# Properties predicted by machine learning for real and hypothetical materials (not first-principles results)

crystal, method, remark, unrelaxed work of separation [J m⁻²]
"Sb/ZrO2 stack, with 7 interfacial O atoms per nm²", ML-r²SCAN, a learned potential made the glass, 2.4
Zn3Pd on amorphous Al2O3, ML-r²SCAN, a learned potential made the glass, 0.8